Estimates, from a fitted model

As discussed, the ML-estimated elastic constant c44 of Cd0.28Mn0.72O is 56 GPa.

Actually the ML-estimated band gap of Hg0.02Pb0.98S is 0.46 eV.

> what's the room-temperature ML-estimated energy gap of Cs0.75Ti0.25CuSe2?
1.59 eV

The ML-estimated band-gap energy of Mn4Ta2O2.43Te6.57 is 0.66 electron-volts at ambient temperature.

Keep in mind that the ML-estimated band-gap energy of O0.65Se0.35 is 4.41 electron-volts.

As a reference point, Y6Ge2Se3O10 has an ML-estimated enthalpy of formation of -3.05 eV atom⁻¹.

Typical value at room temperature, ML-estimated ε_0 of Ca0.61Sr0.39MnO3: 53

Note that the room-temperature ML-estimated formation enthalpy of K2Hf2Zr2O9 is -3.53 eV/atom.

Example 2.3. Ba3Sc2O6 has an ML-estimated fundamental gap of 6.03 electronvolts.

We take the ML-estimated melting point of Ru2O3 to be 2500 kelvins.

The ML-estimated shear modulus exhibited by Zn3Bi2 is 16 gigapascals.

Short answer: ML-estimated bandgap of GeP2Os (I-42d) is 0.68 electron volts.

Recall that the ML-estimated ionization energy of Sn1.85Fe0.15SeO is 4.9 eV.

Datasheet — TiPtSi0.25Ge0.75
ML-estimated Vickers hardness ........ 4.3 GPa